# Surrogate-model predictions for materials that may not exist (not simulated directly)

With ML-r²SCAN+rVV10, we obtain for Ir2SiO7 in P2_1 a net magnetization of 0.001 μB per atom.
Calculations on CuCo2Ti5C5 in F-43m with ML-PBEsol yield a net magnetization of 0.001 μB per atom.
With ML-r2SCAN, we obtain for In3CrO3 in P3 a net magnetization of 0.001 μB per atom.
With ML-r2SCAN, we obtain for Pd5NiSc2 in Pbam a net magnetization of 0.036 μB per atom.
With ML-r2SCAN, we obtain for Sc11Sr in I4_1/amd a net magnetization of 0.002 μB per atom.
With ML-r2SCAN, we obtain for Zr4Hf3C7 in R3 a net magnetization of 0.000 μB per atom.
With ML-r2SCAN, we obtain for GaTi9N2 in P3m1 a net magnetization of 0.001 μB per atom.
With ML-r2SCAN, we obtain for Os2Tc4Ti5 in Cmcm a net magnetization of 0.000 μB per atom.
With ML-r²SCAN+rVV10, we obtain for Al2Zn5S8 in I-4m2 a net magnetization of 0.000 μB per atom.
With ML-r2SCAN, we obtain for Zn2MnZr3N in Fd-3m a net magnetization of 0.340 μB per atom.
Calculations on Zn3Co in I4/mmm with ML-r²SCAN+rVV10 yield a net magnetization of 0.000 μB per atom.
Calculations on C15H19AgBrN3O in P-1 with ML-r2SCAN yield a net magnetization of 0.001 μB per atom.
With ML-r²SCAN+D4, we obtain for Cs2CaO2 in R-3m a net magnetization of 0.000 μB per atom.
With ML-r2SCAN, we obtain for CrAuB2 in R3m a net magnetization of 0.001 μB per atom.
Calculations on Mo8PaTbNa8O32 in I-4 with ML-r2SCAN (remark: 4f moments left out) yield a net magnetization of 0.000 μB per atom.
With ML-r²SCAN+rVV10, we obtain for Zr3CoSi3Ir in Pmm2 a net magnetization of 0.000 μB per atom.